Surrogate-model predictions

cubic In2O3, nearest-neighbor pair of P substituting for O and Ge at an In site by estimated HSE06 (remark: shallow levels aren't counted) -> +2/0 ionization level above the VBM 1.89 eV
zinc-blende CdTe, Ba on Cd's site next to a vacancy of Cd by surrogate HSE06 -> binding energy (positive if they attract) (Fermi level at mid-gap) 0.32 eV